Rough figures, taken from calculations and perturbed at random.

Based on approximate r²SCAN, the segregation energy (from the interior of In0.25Ga0.75N) for the In0.25Ga0.75N/GaN(0001) heterostructure with an interfacial N atom replaced by Sb (0.71 x 10^14 cm^-2) is estimated at 0.0 eV.
Entry for a Σ19(331) iridium grain boundary containing an interstitial oxygen impurity at site 1: approximate r2SCAN (Ansatz, on a learned potential's structure, mesh ang: 24, spin orbit: True) segregation energy per defect = -1.69 eV.
[approximate r2SCAN+rVV10 with HSE06 band edges] The electron barrier from the lower sheet into the upper for 1L-boron nitride/1L-In2Se3-oct is about 4.4 eV.
Here the segregation energy (from the interior of GaAs) for the In0.25Ga0.75As/GaAs(001) heterostructure with an interfacial As atom replaced by O (0.78 x 10^14 cm^-2) is given by approximate r²SCAN as about -0.52 eV.
For 1L-SrFI/1L-hafnium diselenide (remark: this method failed a lab check: barrier for holes), the approximate r2SCAN+rVV10 with HSE06 band edges hole barrier from the lower sheet into the upper is about 1.34 eV.
The binding energy (positive if they attract) (Y_Ca(-1) + F_i(-1) → Y_Ca–F_i(-2)) for the (F_i + Y_Ca) complex in fluorite calcium difluoride (remark: the host may rearrange around Y_Ca–F_i(-2); the host may rearrange around Y_Ca(-1)), according to approximate PBE0, is about -0.25 eV.
Result for the Sb-for-Si substitution at plane 3, site 3 (4-fold coordinated by Si) in a-Ni0.50Si0.50-on-Si contact sample 4, approximate HSE06 with spin–orbit coupling level, shift of the electron barrier: -0.7 eV.
Modelling interstitial Cu in alpha-quartz SiO2 (P3221) with approximate PBE0, one finds that the transition level above valence band (+2/+1) is 1.90 eV.
For the binding energy (positive if they attract) (F_O(-1) + P_Si(-3) → F_O–P_Si(-4)) of the (P_Si + F_O) complex in zirconium(IV) silicate (ZrSiO4) (I4_1/amd) (remark: some electrons of F_O–P_Si(-4) may be the host's own; the host may rearrange around F_O(-1); some electrons of P_Si(-3) may be the host's own), approximate HSE yields 2.0 eV.
For the (V_O + V_O) complex in rhombohedral perovskite lanthanum aluminium oxide, the binding energy (positive if they attract) (v_O(0) + v_O(0) → v_O–v_O(0)) expected from approximate PBE0 is about 0.4 eV.
The predicted transition level above valence band (+2/+1) for the (Ti_Hf + Al_Si) complex in hafnon (hafnium(IV) silicate), using approximate HSE, is 0.1 eV.
Checked the approximate r²SCAN partition energy (inside AlN less inside GaN) for the hydrogen interstitial at the interface between AlN and the GaN(0001) substrate (2.85 x 10^14 cm^-2) and got -0.04 eV.
